PtNi₃ (space group Pm3̄m, cubic), Pt–Ni antisite pair, charge: 0 | ML-r²SCAN | antisite pair formation energy (nearby sites) 0.34 eV
La₄SnSi (space group P1̄, triclinic), La–Sn antisite pair, charge: 0 | ML-r²SCAN | antisite pair formation energy (nearby sites) 1.86 eV
CsAlSi₂As₄ (space group P2, monoclinic), Cs–Al antisite pair, charge: 0 | ML-r²SCAN | antisite pair formation energy (nearby sites) 4.00 eV
BaAuAs (space group P63/mmc), Au and As on each other's sites, charge: 0 | ML-r2SCAN+rVV10 | antisite pair formation energy (nearby sites) 1.54 eV
NiV2O6 (space group P42/mnm), Ni and V on each other's sites, charge: 0 | ML-r2SCAN+U | antisite pair formation energy (nearby sites) 0.46 eV
In₂AlSb₃ (space group I4̄m2, tetragonal), Al–In antisite pair, charge: 0 | ML-r2SCAN+rVV10 | antisite pair formation energy (nearby sites) -0.03 eV
NiPt₃Si₄ (space group P2₁/m, monoclinic), Ni–Pt antisite pair, charge: 0 | ML-r²SCAN | antisite pair formation energy (nearby sites) -0.03 eV
V₄O₃F₅ (space group Cm, monoclinic), O–V antisite pair, charge: 0 | ML-r2SCAN+U | antisite pair formation energy (nearby sites) 6.20 eV
Ca₂GeS₃ (space group Immm, orthorhombic), S–Ge antisite pair, charge: 0 | ML-r2SCAN+rVV10 | antisite pair formation energy (nearby sites) 3.79 eV
ZnPdO₃ (space group R3c, rhombohedral), Pd–Zn antisite pair, charge: 0 | ML-r²SCAN | antisite pair formation energy (nearby sites) 0.82 eV
Sr2La6Cu7FeO20 (space group Pm), Cu and Sr on each other's sites, charge: 0 | ML-r2SCAN+U | antisite pair formation energy (nearby sites) 2.66 eV
Mn₂AlGe (space group P2₁/m, monoclinic), Al–Ge antisite pair, charge: 0 | ML-r²SCAN | antisite pair formation energy (nearby sites) 0.16 eV